| formula | theory | ΔEv (film relative to the substrate) [eV] |
|---|---|---|
| Fd-3m magnesium aluminate (100)/Pm-3m cesium lead fluoride (100) stack | ML-r2SCAN+rVV10 with HSE06 band edges | -2.57 |